# Surrogate-model predictions for known or invented materials (not first-principles results)

RbSrHgBr5 [C2/c], T = 300 K by ML-r2SCAN+rVV10 => ρc_v 1.08 MJ/(m³ K)